Values estimated by a neural network for known or invented materials (not calculations).

[ML-r²SCAN+rVV10] cubic Rb2ZrBr6 (Fm-3m): shear modulus μ = 8.5 GPa
[ML-r²SCAN] orthorhombic AuBaGe (Pnma): incompressibility = 49.6 GPa
[ML-r²SCAN] tetragonal TlLaW2O8 (I-4), neutral point defect V_{Tl}, μ_Tl at the Tl-rich limit: defect formation energy = 1.91 eV
[ML-r²SCAN+rVV10] orthorhombic NaSi (P212121), (001) surface plane: surface energy per unit area = 0.43 J/m^2
[ML-r²SCAN on a learned potential's paths] K3SnPo3 (P21/c), K migration by the vacancy mechanism, path: the easiest: migration energy = 0.39 eV
[ML-r²SCAN] IrPd/a-ZrO2, interfacial oxygen 4.5 nm⁻² (remark: a learned potential made the glass; this method failed a lab check): effective work function of the metal on the dielectric = 5.52 eV
[ML-r²SCAN] tetragonal Ga2Sb5W2Cd5 (P4/mmm): incompressibility = 69 GPa
[ML-r²SCAN+rVV10 with HSE06 band edges] film of Fm-3m ZrN(100) on Fm-3m NaCl(100) (remark: this method failed a lab check): Φ_Bn = 0.76 eV
[ML-HSE06] monoclinic Y8C9Se6S6 (P21/c): estimated band gap = 1.39 eV
[ML-r²SCAN+rVV10] cubic CdAl2S4 (Fd-3m): directionally averaged lattice thermal conductivity κ_l at 300 K for a monoisotopic composition (Peierls–Boltzmann equation, r2SCAN) = 7.7 W m-1 K-1
[ML-r²SCAN] crystalline PdWC2 on amorphous ZrO2 (remark: a learned potential made the glass): rigid work of separation = 1.38 J/m^2
[ML-PBEsol + spin-orbit coupling] LaCoP (I41md): bulk resistivity at room temperature = 143 μΩ-cm
[ML-r²SCAN+U+rVV10 and HSE06] CeMn2Tl7Br6F8 (Pnma): clamped-ion dielectric permittivity ε(∞) = 3.67
[an ML model of a dielectric-dependent hybrid + spin-orbit coupling] junction between β-Al0.25In0.5Ga1.25O3 and β-AlxIn1−xGaO3 (x = 0.5), (010) orientation, at the in-plane lattice constant of β-AlGaO3 (remark: this method failed a lab check): band offset CBM(β-Al0.5In0.5GaO3) − CBM(β-Al0.25In0.5Ga1.25O3) = 0.21 eV
[ML-r²SCAN] orthorhombic CaTi2O5 (Cmcm): r2SCAN electronic dielectric constant = 4.66
[ML-r²SCAN+rVV10] Cmcm MgTi2O5(110) on a Fm-3m Pd(110) substrate (remark: this method failed a lab check): separation work = 1.44 J/m^2